{"compound": "ZrVS3", "space_group": "R-3", "method": "ML-r2SCAN, quasi-harmonic to first order", "mean linear thermal expansion at 300 K by r2SCAN [10⁻⁶/K]": 9.1}